# Properties predicted by machine learning for materials that may not exist

When the NbCrN/Si(100) contact is calculated with ML-r2SCAN with HSE06 band edges (remark: this method failed a lab check), the hole barrier is 0.63 eV.
We ran ML-r2SCAN+rVV10 on hexagonal ScGaSb₂ in P6̄m2, hexagonal and found that its density is 5.68 g/cm³.
When orthorhombic SrIn₂N₂ in Cmcm, orthorhombic is calculated with ML-r2SCAN+rVV10, the highest plasma frequency is 2.79 eV.
We ran ML-r2SCAN meta-GGA on orthorhombic CaSO₄ in Cmcm, orthorhombic and found that its universal anisotropy index is 1.82.
We ran ML-r2SCAN meta-GGA on Lu3Si2N5 in R-3m and found that its net moment is 0.000 μB per atom.
When orthorhombic Li₅NClBr in Imm2, orthorhombic is calculated with ML-r2SCAN meta-GGA, the hole mass (along c) is 10.8 m_e.
When rhombohedral BiCr₃(BO₃)₄ in R32, rhombohedral is calculated with ML-r2SCAN meta-GGA, the magnon bandwidth is 15.3 meV.
We ran ML-r2SCAN+U+rVV10 shifted to the HSE06 gap on monoclinic NiPbCl₄ in P2/m, monoclinic and found that its refractive index at long wavelengths is 1.97.